# Neural-network predictions (not calculations)

crystal	symmetry	case	method	remark	result
As<sub>2</sub>La<sub>4</sub>O<sub>4</sub>Se<sub>5</sub>	P1, triclinic	-	ML-r²SCAN	-	low-frequency dielectric constant 20.4
Fm-3m LiI(100) on Immm K2PtS2(011)	-	-	ML-r2SCAN+rVV10 with HSE06 band edges	-	VBO (LiI relative to K<sub>2</sub>PtS<sub>2</sub>) -1.53 eV
interface between a-Al<sub>0.7</sub>Sc<sub>0.3</sub>O<sub>1.5</sub> and InGaP<sub>2</sub>	-	-	ML-r2SCAN with hybrid band edges	a learned potential made the glass; this method failed a lab check	CBO (Al<sub>0.7</sub>Sc<sub>0.3</sub>O<sub>1.5</sub> relative to InGaP<sub>2</sub>) 2.31 eV
Ba<sub>2</sub>Br<sub>2</sub>CuO<sub>2</sub>	I4/mmm, tetragonal	-	ML-r2SCAN+rVV10	-	K<sub>0</sub> 48.1 GPa
rutile RuO<sub>2</sub>(110) on a monoclinic MnPS<sub>3</sub>(001) substrate	-	-	ML-r2SCAN+rVV10	this method failed a lab check	work of separation 0.37 J m⁻²
C8H24InPSi2	P-1	(001) surface	ML-r2SCAN+rVV10	-	valence band maximum below the vacuum level 4.87 eV
rutile-structured SiO<sub>2</sub>(100)–Cu(001) interface	-	-	ML-r2SCAN+rVV10 with HSE06 band edges	-	Schottky barrier Φ<sub>n</sub> 2.26 eV
1L-MoS<sub>2</sub> on a VN(100) electrode	-	-	ML-r2SCAN+rVV10 with HSE06 band edges	this method failed a lab check	Schottky barrier Φ<sub>n</sub> 0.22 eV
Mg<sub>2</sub>Y/Ge(001) interface	-	-	ML-r²SCAN	-	interface energy E<sub>int</sub> -1.07 J m⁻²
Cs2LiScSn2HgI10	C2/c	-	ML-r2SCAN+rVV10	-	electron effective mass m* 1.33 m0
Cu2FeSnTe3S	Cm	-	ML-r2SCAN+rVV10	without LO-TO splitting	top zone-centre optical mode 302 cm-1
melt-quenched amorphous Ti–Si–Ba–La–O (13.4 at.% Ti, 8.6 at.% Si, 7.8 at.% Ba, 7.4 at.% La and 62.8 at.% O)	-	-	ML-r2SCAN+rVV10	a learned potential made the glass	mass density (ρ) 4.51 g cm⁻³